ML estimates for known or invented materials (not calculations).

[an ML model of the study of adsorption in HSE06 (starting from r2SCAN's structures)] Ga3Ti (space group No. 139), (001) surface: HSE06-calculated hydrogen adsorption energy ΔE_H = -0.19 eV
[ML-RPBE] Pd3Zr5 (space group No. 47), (001) surface: RPBE adsorption energy of N = -2.77 eV
[ML-RPBE] In2CdSiTe4 (space group No. 47), (011) surface: RPBE adsorption energy of H = 0.10 eV
[ML-RPBE] InZr2Te (space group No. 194), (0001) surface: RPBE adsorption energy of N = -2.34 eV